ML-DFT-r2SCAN predicts that triclinic NaZn2P2PbO10 (P-1) has a shear elastic modulus of 28.3 GPa.
ML-r²SCAN+rVV10 gives tetragonal Ta5AlP2 (I4/mcm) an estimated electronic band gap of 0.00 eV.
ML-r²SCAN+rVV10 gives amorphous As6Ge94 (remark: a learned potential made the glass) a formation energy per atom (E_form) of 0.19 eV/atom.
ML-r²SCAN with HSE06's shift predicts that a-As16P6Sb15Se63 (remark: a learned potential made the glass; this method failed a lab check) has an estimated Tauc gap of 1.47 eV.
ML-DFT-HSE06 predicts that orthorhombic BeGe2P2 (F222) has an estimated electronic band gap of 1.02 eV.
ML-r²SCAN+U gives monoclinic NaSr3MoO6 (C2/c) an electron effective mass m* of 2.39 m₀.
ML-DFT-r2SCAN predicts that TlPbNb3TeO10F2 (P212121) has an isotropic average of the lattice thermal conductivity tensor at 300 K without isotopic disorder (phonon Boltzmann equation, r2SCAN meta-GGA) of 0.77 W/(m K).
ML-DFT-r2SCAN predicts that cubic CrMnRhGe (F-43m) has a ΔE_f of -0.35 eV/atom.
ML-r²SCAN+rVV10 predicts that a film of tetragonal tantalum arsenide (103) on orthorhombic ruthenium diarsenide (101), coincidence cell 2 (remark: this method failed a lab check) has an interfacial work of separation of 2.29 J/m^2.
ML-DFT-r2SCAN gives tetragonal MnNi2V (P4/mmm) a plasma energy ħω_p of 3.88 eV.
ML-r²SCAN+rVV10 with HSE06 band edges gives the cubic lithium fluoride (100)/cubic thorium(IV) phosphide (100) heterojunction a valence band step from Th3P4 to LiF of -6.18 eV.
ML-DFT-r2SCAN gives a neutral vacant Zn site (VZn) in orthorhombic Se3RhZn3 (Cmcm) (in the zinc-rich limit) a ΔE_f of 1.01 eV.
ML-r²SCAN+rVV10 with HSE06 band edges predicts that orthorhombic barium magnesium fluoride (010) with a cubic HfMo2(111) overlayer (remark: this method failed a lab check) has an electron injection barrier of 2.02 eV.
ML-r²SCAN+rVV10 gives a film of hexagonal aluminum nitride (10-10) on cubic niobium carbide (100) (remark: this method failed a lab check) an interfacial work of separation of 1.78 J/m^2.
ML-r²SCAN+rVV10 predicts that triclinic C20H24TiRu2O4 (P-1) has a ΔE_f of -0.22 eV/atom.
an ML model of a dielectric-dependent hybrid + SOC predicts that the lead titanate/K0.5Ag0.5Ta0.75Sb0.25O3 heterojunction, pseudomorphic on K0.5Ag0.5TaO3(001) (remark: this method failed a lab check) has a valence band step from K0.5Ag0.5Ta0.75Sb0.25O3 to PbTiO3 of 1.14 eV.
ML-r²SCAN+rVV10 gives triclinic Ag2HgSnSSe3 (P1) a bulk elastic modulus of 42.6 GPa.
ML-r²SCAN+rVV10 gives trigonal ZnAl2SnSe6 (P-31m) a ΔE_f of -0.70 eV/atom.
ML-r²SCAN+rVV10 gives a-Si0.53Zr0.3Hf0.17O2 (remark: a learned potential made the glass) a Young's modulus of 86 GPa.
ML-r²SCAN+rVV10 with HSE06 band edges gives the alumina(0001) (corundum type)/rhodium(111) interface an electron injection barrier of 5.66 eV.
ML-r²SCAN with HSE06 band edges predicts that a F-on-O substitution (FO) in orthorhombic Cu3SiO5 (Pmn2_1) (remark: further charges may be stable) has a (1+/0) donor level above the valence band of 2.10 eV.
ML-r²SCAN+rVV10 predicts that a film of cubic barium fluoride (110) on tetragonal HgCdTe2(100) [zincblende (110)] (remark: this method failed a lab check) has an interfacial work of separation of 0.36 J/m^2.
ML-DFT-r2SCAN predicts that orthorhombic SrPdGa2 (Cmcm) has a ΔE_f of -0.66 eV/atom.
ML-DFT-r2SCAN gives the interface between crystalline trinickel aluminide and zirconia (remark: a learned potential made the glass; this method failed a lab check) an effective work function of the metal on the dielectric of 4.25 eV.
ML-r²SCAN+rVV10 gives monoclinic CdPSe2S (Cm) a ΔE_f of -0.42 eV/atom.
ML-DFT-r2SCAN gives a (130)-oriented surface of orthorhombic ScGaAs2 (Cmc2_1) an ionization potential of 4.77 eV.
ML-r²SCAN+U gives monoclinic NaCo2O3(O2) (C2/m) an estimated electronic band gap of 0.47 eV.
ML-r²SCAN+rVV10 with HSE06 band edges predicts that 1L MoSi2N4 in contact with rhodium ditelluride (remark: this method failed a lab check) has an electron injection barrier of 1.43 eV.
ML-RPBE gives a (100)-oriented surface of cubic PtSn (P2_13) a N adsorption energy (RPBE) of 1.87 eV.
an ML model of a dielectric-dependent hybrid + SOC predicts that the Sr0.5Ba0.5ZrO3/PbTi0.75Zr0.25O3 heterojunction, pseudomorphic on BiScO3(001) (remark: this method failed a lab check) has a conduction band step from Ba0.5Sr0.5ZrO3 to PbZr0.25Ti0.75O3 of -1.69 eV.
ML-r²SCAN+D3 predicts that a-Ge37Sb15Si7Te41 (remark: a learned potential made the glass) has a formation energy per atom (ΔE_f) of 0.07 eV/atom.
ML-DFT-r2SCAN predicts that orthorhombic Co5Ni6Pd (Cmmm) has a plasma energy ħω_p of 6.21 eV.